- CaHfTeO6 (space group #163), at 300 K: ML-r²SCAN isotopically pure lattice thermal conductivity 6.4 W/(m K)
- CaPtS (space group #198), temperature: 300: ML-r²SCAN mean lattice thermal conductivity with one isotope of each element at 300 K by the Boltzmann equation in r2SCAN 1.58 W/(m K)
- B6WO12 (space group #12): ML-r²SCAN mean lattice thermal conductivity with one isotope of each element at 300 K by the Boltzmann equation in r2SCAN 5.0 W/(m K)
- BiOsO4 (space group Pnna), at 300 K: ML-r²SCAN isotopically pure lattice thermal conductivity 4.1 W/(m K)
- Nd3NiAlS7 (space group #173), at 300 K: ML-r²SCAN isotopically pure lattice thermal conductivity 1.82 W/(m K)
- InGa7P8 (space group #216): ML-r²SCAN+rVV10 mean lattice thermal conductivity with one isotope of each element at 300 K by the Boltzmann equation in r2SCAN 62 W/(m K)
- K2Ag7B3Te6Se3 (space group Cm), temperature: 300: ML-r²SCAN+rVV10 mean lattice thermal conductivity with one isotope of each element at 300 K by the Boltzmann equation in r2SCAN 0.240 W/(m K)
- Ba3Rh4O9 (space group #2), at 300 K: ML-r²SCAN isotopically pure lattice thermal conductivity 3.5 W/(m K)
- Lu(OH)2F (space group #62), at 300 K: ML-r²SCAN+rVV10 isotopically pure lattice thermal conductivity 6.1 W/(m K)
- Ag2CdAl2S5 (space group #20), temperature: 300: ML-r²SCAN mean lattice thermal conductivity with one isotope of each element at 300 K by the Boltzmann equation in r2SCAN 0.96 W/(m K)
- SrHfSnS5 (space group #74), at 300 K: ML-r²SCAN+rVV10 isotopically pure lattice thermal conductivity 1.62 W/(m K)
- BaMnIrO6 (space group #149), at 300 K: ML-r²SCAN+U isotopically pure lattice thermal conductivity 5.9 W/(m K)
- Dy2MgS4 (space group #227), temperature: 300: ML-r²SCAN mean lattice thermal conductivity with one isotope of each element at 300 K by the Boltzmann equation in r2SCAN 7.5 W/(m K)
- Zn2GeO4 (space group R-3), at 300 K: ML-r²SCAN isotopically pure lattice thermal conductivity 5.0 W/(m K)
- CaGeS2 (space group #6): ML-r²SCAN+rVV10 mean lattice thermal conductivity with one isotope of each element at 300 K by the Boltzmann equation in r2SCAN 4.5 W/(m K)
- CuIrSiS4 (space group #36): ML-r²SCAN+rVV10 mean lattice thermal conductivity with one isotope of each element at 300 K by the Boltzmann equation in r2SCAN 15.3 W/(m K)
- ScIn3S6 (space group #11), at 300 K: ML-r²SCAN isotopically pure lattice thermal conductivity 1.22 W/(m K)
- Sr3MoWO9 (space group #2), at 300 K: ML-r²SCAN isotopically pure lattice thermal conductivity 1.44 W/(m K)
- Y2Ge2O7 (space group #227): ML-r²SCAN+rVV10 mean lattice thermal conductivity with one isotope of each element at 300 K by the Boltzmann equation in r2SCAN 8.1 W/(m K)
- GaSiCN (space group #160), temperature: 300: ML-r²SCAN mean lattice thermal conductivity with one isotope of each element at 300 K by the Boltzmann equation in r2SCAN 211 W/(m K)
- Sr2CeSbO6 (space group #12), at 300 K: ML-r²SCAN+U isotopically pure lattice thermal conductivity 2.56 W/(m K)
- Co3Cu2Pt3Cl18F6 (space group #1), at 300 K: ML-r²SCAN+U isotopically pure lattice thermal conductivity 1.26 W/(m K)
- Al8Zn16In7AuS40 (space group #3): ML-r²SCAN mean lattice thermal conductivity with one isotope of each element at 300 K by the Boltzmann equation in r2SCAN 3.5 W/(m K)
- RbNiF5 (space group P21): ML-r²SCAN mean lattice thermal conductivity with one isotope of each element at 300 K by the Boltzmann equation in r2SCAN 0.82 W/(m K)